ML-r2SCAN+rVV10 predicts that SiBi8S14 (space group Cm) has an estimated VBM–CBM gap of 1.37 eV.